Predictions of a model fitted to DFT for known or invented materials (not first-principles results)

Within ML-r2SCAN+rVV10, Ce(111) on Ta-ended Ta2N(10−11) (ε-Fe2N structure) (remark: this method failed a lab check) is found to have a work of separation of 3.6 J/m².
Within ML-r2SCAN, Ga2Mn2Pd3 in C2/m, monoclinic is found to have a plasma frequency of 4.2 eV.
Within ML-r2SCAN+rVV10 on a learned potential's paths, migration of the O interstitial in Zn3O5C in P2/m, monoclinic (ion charge: 2, path: the easiest) is found to have a migration barrier of 0.5 eV.
Within ML-HSE06 with spin–orbit coupling, the interface of InxGa1−xSb (x = 0.1875) with InxAl1−xSb (x = 0.0625), pseudomorphic on InP(001) (remark: this method failed a lab check) is found to have an electron barrier from the first layer into the second of 0.1 eV.
AlYCaF8 in P-1, triclinic was studied in ML-r2SCAN and HSE06, where its electronic permittivity equals 2.0.
1L-PtS2/V(110) was studied in ML-r2SCAN+rVV10 with HSE06 band edges (remark: this method failed a lab check), where its electron barrier equals 1.9 eV.
Within ML-r2SCAN, Ti2Cr3Si in P63/mmc is found to have a resistivity at 300 K of 45 μΩ cm.
Within ML-PBEsol, SnPt2ScLaSe in P-4m2, tetragonal is found to have a predicted band gap of 0.0 eV.
Within ML-r2SCAN, the crystalline WYN2–a-ZrO2 interface (remark: a learned potential made the glass; this method failed a lab check) is found to have an effective work function of 3.6 eV.
Within ML-r2SCAN, MgBaSAs2 in I-4m2, tetragonal is found to have a bulk modulus of 43 GPa.
Within ML-r2SCAN, Ag15ScTe7Se2 in P-3m1, trigonal is found to have an electronic permittivity by r2SCAN of 12.
Within ML-r2SCAN+rVV10 with HSE06 band edges, hexagonal WSe2(0001)/tetragonal HfO2(101) is found to have a valence offset (film less substrate) of 3.0 eV.
The (001) surface of Ir2Te5 in P1 was studied in ML-r2SCAN, where its work function equals 4.8 eV.
the Pd(001)/ilmenite-type MgTiO3(0001) interface was studied in ML-r2SCAN+rVV10 (remark: this method failed a lab check), where its work of separation equals 1.0 J/m².
non-crystalline Si0.52Sr0.48OxNy (N/(N+O) = 0.17) was studied in ML-r2SCAN (remark: a learned potential made the glass), where its formation energy equals -2.8 eV/atom.
the Ga(010)/Al-terminated 211 MAX-type Ti2AlN(0001) interface was studied in ML-r2SCAN+rVV10 (remark: this method failed a lab check), where its work of separation equals 2.1 J/m².
Zn0.0625Cd0.9375Te/CdTe on CdTe(110) was studied in ML-HSE06 with spin–orbit coupling (remark: this method failed a lab check), where its electron barrier from the first layer into the second equals 0.0 eV.
RhSrNb2 in P4/mmm, tetragonal was studied in ML-r2SCAN, where its energy of formation equals -0.1 eV per atom.
Within ML-r2SCAN, IrBaO3(001) surface in Pnma, orthorhombic is found to have a work function of 4.3 eV.
Al0.375Ga0.625As0.4375P0.5625/Al0.4375Ga0.5625As0.625P0.375 on GaAs(110) was studied in ML-HSE06 with spin–orbit coupling (remark: this method failed a lab check), where its electron barrier from the first layer into the second equals 0.0 eV.
Within ML-r2SCAN with HSE06 band edges, Mg_Y in VYO4 in I41/a, tetragonal (remark: further charges may be stable) is found to have a transition level above valence band (0/-1) of 0.9 eV.
a hexagonal Cd(0001) contact to orthorhombic InGaN2(010) [wurtzite (10-10)] was studied in ML-r2SCAN+rVV10 with HSE06 band edges (remark: this method failed a lab check), where its electron barrier equals 0.1 eV.
Nb6Ge2Pd3C in Pbcn, orthorhombic was studied in ML-r2SCAN, where its bulk modulus equals 201 GPa.
UAgKTe3 in Cm, monoclinic was studied in ML-r2SCAN+rVV10, where its mean electron mass equals 5 electron masses.
Within ML-r2SCAN+U, CrTaCa2O6 in Fm-3m, cubic is found to have a predicted band gap of 2.6 eV.
Within ML-r2SCAN, ZnHgMg2O4 in P63, hexagonal is found to have a bulk modulus of 117 GPa.
Within ML-r2SCAN, a neutral Sb vacancy in Sb2Ag5Cd5 in C2/m (Sb-rich) is found to have a defect formation energy of 0.7 eV.
Within ML-r2SCAN+U+rVV10, CoGeO3F in P-1, triclinic is found to have a predicted band gap of 1.9 eV.
the interface of InxAl1−xP (x = 0.125) with GaAs1−xPx (x = 0.5625), pseudomorphic on GaAs(001) was studied in ML-HSE06 with spin–orbit coupling (remark: this method failed a lab check), where its electron barrier from the first layer into the second equals 0.4 eV.
Within ML-r2SCAN+rVV10, monoclinic Cu2GeS3(010)/tetragonal CdZnTe2(112) [zincblende (110)] (remark: this method failed a lab check) is found to have a work of separation of 0.4 J/m².
Tl4Sb2Se9 in P21/m, monoclinic was studied in an ML model of a calculation of effective masses (r2SCAN on HSE06+D3's structure, without spin-orbit coupling), where its mean hole mass equals 1.0 mₑ.
amorphous SiO2/HfO2 with a mixed-oxide dipole layer (75% Po, 25% Pr) was studied in ML-r2SCAN (remark: a learned potential made the glass; this method failed a lab check; the HfO2 is largely crystalline), where its threshold shift equals -0.80 V.